La2Pt2In (space group P4/mbm) by ML-r2SCAN meta-GGA => rigidity modulus 30 GPa
K2CuVTe4 (space group Fddd) by ML-r2SCAN+rVV10 => rigidity modulus 8 GPa
Mg2VPO7 (space group C2/c) by ML-r2SCAN meta-GGA => rigidity modulus 55 GPa
CuGeAs6 (space group C2/m) by ML-r2SCAN meta-GGA => rigidity modulus 28 GPa
Li5Sr2Pd5 (space group Pmmm) by ML-r2SCAN meta-GGA => rigidity modulus 24 GPa
K2MnF4 (space group I4/mmm) by ML-r2SCAN+U => rigidity modulus 21 GPa
GdV3Te4W4O17 (space group P21/m) by ML-r2SCAN+U => rigidity modulus 37 GPa
VSe (space group Fm-3m) by ML-DFT (PBEsol) => rigidity modulus 59 GPa
Ni3Ge2O5(OH)4 (space group P63/m) by ML-r2SCAN+U => rigidity modulus 42 GPa
Ta5Nb5Si2C6Se2 (space group R-3m) by ML-r2SCAN meta-GGA => rigidity modulus 75 GPa
SnAgAsS3 (space group P213) by ML-r2SCAN meta-GGA => rigidity modulus 9 GPa
Mn(NH2)2 (space group P42/nmc) by ML-r2SCAN meta-GGA => rigidity modulus 14 GPa
Ca2Ni5Ge4 (space group Fmmm) by ML-r2SCAN meta-GGA => rigidity modulus 41 GPa
PdAuPb (space group Cmcm) by ML-r2SCAN meta-GGA => rigidity modulus 18 GPa
Li4Mn6Be3Si6SO22 (space group P-1) by ML-r2SCAN+U => rigidity modulus 48 GPa
Nb8Pt (space group R-3) by ML-r2SCAN meta-GGA => rigidity modulus 65 GPa
ScRh3Ge2 (space group P-3m1) by ML-r2SCAN meta-GGA => rigidity modulus 43 GPa
Hf2Ta2N2C3 (space group P-3m1) by ML-r2SCAN meta-GGA => rigidity modulus 180 GPa
Au2Zn (space group Fmmm) by ML-r2SCAN meta-GGA => rigidity modulus 23 GPa
BaPAs (space group P-6m2) by ML-r2SCAN meta-GGA => rigidity modulus 16 GPa
PrPt2B2C (space group I4/mmm) by ML-r2SCAN meta-GGA => rigidity modulus 87 GPa
Sr8V3SbS8O8 (space group I4/m) by ML-r2SCAN+U => rigidity modulus 34 GPa
MgHfTeO6 (space group P42nm) by ML-r2SCAN meta-GGA => rigidity modulus 98 GPa
Mg2Ir5GaB2 (space group P4/mbm) by ML-r2SCAN meta-GGA => rigidity modulus 115 GPa